Estimates for ideal, clean interfaces

hexagonal ruthenium(0001) with an orthorhombic Ag₃Sn(100) overlayer | ML-predicted r2SCAN+rVV10 | work of separation (WoS): 2.94 J m-2
tetragonal copper gallium diselenide (110) with a cubic PaAs(100) overlayer | ML-predicted r2SCAN+rVV10 (remark: this method failed a lab check: work of separation) | work of separation (WoS): 1.26 J m-2